Calculated results with some random noise added

| Crystal | Case | Functional | Result |
|---|---|---|---|
| CaF2 | mobile interstitial Ag [0], fluorite-type, unpaired electrons: 1 | approximate r2SCAN | hopping barrier for long-range diffusion (in all three dimensions) 1.08 eV |
| Hf0.5Zr0.5O2 in hafnia's polar orthorhombic form, with Hf and Zr in alternate (001) planes | La_Hf substitutional defect with Sc at a site normally held by Hf as its nearest neighbour | approximate HSE06 | stabilization energy of the pair in La_Hf(-1) + Sc_Hf(-1) → La_Hf–Sc_Hf(-2) -0.02 eV |